Machine-learning estimates, not calculations

cubic CuAu₃(100) on a cubic Ca(100) substrate
functional: ML-predicted r2SCAN+rVV10
interface separation energy: 3.01 J m⁻²

cubic LaPt₂(100) on an orthorhombic YGe₃(010) substrate
functional: ML-predicted r2SCAN+rVV10
interface separation energy: 2.95 J m⁻²

I4/mmm In(110) on P6/mmm TaB2(10-11)
functional: ML-predicted r2SCAN+rVV10
interface separation energy: 1.52 J m⁻²

tetragonal V₃S(101) on a cubic BeS(110) substrate
functional: ML-predicted r2SCAN+rVV10
remark: this method failed a lab check: work of separation
interface separation energy: 1.4 J m⁻²

hexagonal MgB₂(101̄0) on a trigonal Ag₂F(101̄0) substrate
functional: ML-predicted r2SCAN+rVV10
interface separation energy: 2.95 J m⁻²

monoclinic Pt₃Si(110) on an orthorhombic CrB₄(001) substrate
functional: ML-predicted r2SCAN+rVV10
interface separation energy: 3.88 J m⁻²

hexagonal CuS(0001) on a hexagonal Na₃As(101̄0) substrate
functional: ML-predicted r2SCAN+rVV10
remark: this method failed a lab check: work of separation
interface separation energy: 0.86 J m⁻²

I4/mmm ZrAl3(001) on Pm-3m KMgF3(110)
functional: ML-predicted r2SCAN+rVV10
remark: this method failed a lab check: work of separation
interface separation energy: 0.75 J m⁻²

orthorhombic BaCl₂(100) on a cubic RuSi(100) substrate
functional: ML-predicted r2SCAN+rVV10
interface separation energy: 0.88 J m⁻²

P63/mmc Hf2S(0001) on Pm-3m SrHg(110)
functional: ML-predicted r2SCAN+rVV10
interface separation energy: 2.09 J m⁻²

cubic ZrIr₃(100) on an orthorhombic Bi₂TeO₅(100) substrate
functional: ML-predicted r2SCAN+rVV10
remark: this method failed a lab check: work of separation
interface separation energy: 2.09 J m⁻²

hexagonal ZrB₂(101̄1) on a monoclinic Co₂Al₉(001) substrate
functional: ML-predicted r2SCAN+rVV10
interface separation energy: 3.43 J m⁻²